Note: every value here is a machine-learned estimate of the named method's result; none was calculated or measured. Some random noise has been added.

Within the ML-estimated r2SCAN+rVV10 approximation, the separation energy per unit area (after relaxation, impurity kept on the side that minimizes the energy) for WO3 (001) (monoclinic tungsten trioxide type) coated with Co (0001), with chlorine impurities at 2.8e14 cm⁻² at the boundary (remark: this method failed a lab check: a work of adhesion's change between two substrates) takes the value 0.76 J m-2.
The value we adopt for the ML-estimated r2SCAN+rVV10 relaxed film-substrate work of separation of Au (111) deposited over 1.0e15 atoms/cm² of boron on Pt-terminated PtCoO2 (0001) (delafossite type) (remark: this method has passed no lab check, and failed one on pairs that react) is 2.34 J m-2.
The relaxed work of adhesion obtained with ML-estimated r2SCAN+rVV10 for Al2O3 (0001) (corundum structure) covered first with 11.5 atoms/nm² of chlorine and then with Cu (111) (remark: this method failed a lab check: a work of adhesion's change between two substrates) is about 0.39 J m-2.
The ML-estimated r2SCAN+rVV10 result for the relaxed work of separation of the Sn (100)/NbO (110) (niobium monoxide type) interface with chromium at 0.56 monolayer coverage (remark: this method has passed no lab check, and failed one on pairs that react) is 2.9 J m-2.
The predicted work of separation (relaxed separated slabs minus the joined interface, per unit area, with the impurity on its preferred side) for Ga2O3 (100) (β-gallia structure) covered first with 7.6e14 carbon atoms per square centimetre and then with Zn (0001) (remark: not checked against measurements), using ML-estimated r2SCAN meta-GGA, is 0.39 J m-2.
Q: What is the ML-estimated r2SCAN+rVV10 interfacial work of separation for the In (101)/HfSi (111) (FeB type) stack with 1/2 ML of fluorine between the layers (remark: this method has passed no lab check, and failed one on pairs that react)? A: 0.66 J m-2.
In ML-estimated r2SCAN meta-GGA, the relaxed film-substrate work of separation associated with Au (111) on BaSO4 (100) (baryte type) with an amount of boron equivalent to 1/3 ML between them (remark: not checked against measurements) is about 0.40 J m-2.
What does ML-estimated r2SCAN+rVV10 give for the work of separation after relaxation of the Ta (110)/GaN (10-10) (wurtzite type) junction incorporating fluorine at 12.2 atoms per nm² (remark: this method failed its lab check)? 0.5 J m-2.
The work of separation after relaxation that ML-estimated r2SCAN+rVV10 assigns to an interface holding 3.9e14 silicon atoms per square centimetre between Ag (001) and ZrO2 (100) (polar orthorhombic hafnia structure) (remark: this method failed a lab check: a work of adhesion's change between two substrates) is 0.70 J m-2.
In the case of Ag (001)/SrO (001) (rock salt type) with 9.1e14 atoms/cm² of fluorine between film and substrate (remark: not checked against measurements), the work of separation (relaxed separated slabs minus the joined interface, per unit area, with the impurity on its preferred side) from ML-estimated r2SCAN meta-GGA is 0.81 J m-2.
The ML-estimated r2SCAN meta-GGA prediction for the work of adhesion (energy per area to part the interface into relaxed surfaces, leaving the impurity where the energy is lower) of Sb (0001) on Al2O3 (0001) (corundum structure) with aluminum at an areal density of 5.8 nm^-2 between them (remark: not checked against measurements) is 0.9 J m-2.
Our ML-estimated r2SCAN+rVV10 estimate of the relaxed adhesion energy (work per area to split the interface, minimized over which surface keeps the impurity) for Cu (001) bonded to TaN (001) (rock salt structure) with fluorine at a dose of 1.2e15 cm^-2 in between (remark: this method has passed no lab check, and failed one on pairs that react) is about 0.8 J m-2.
In this work, the relaxed separation work (lower of the values for leaving the impurity on the film or on the substrate) for Si-terminated V3Si (111) (A15 type) coated with TiN (001), with 10.6 atoms/nm² of chlorine at the boundary (remark: not checked against measurements) at the ML-estimated r2SCAN meta-GGA level is 0.3 J m-2.
Note that the ML-estimated r2SCAN+rVV10 relaxed separation work for a film of TiN (001) on HfO2 (101) (tetragonal zirconia structure) with 4.5e14 atoms/cm² of fluorine at the interface (remark: this method failed a lab check: a work of adhesion's change between two substrates) is 1.5 J m-2.
The ML-estimated r2SCAN meta-GGA value of the interfacial work of separation for an interface holding 2.6 hydrogen atoms per square nanometre between Co (0001) and Y2SiO5 (-111) (X2 oxyorthosilicate type) (remark: not checked against measurements) is about 0.9 J m-2.
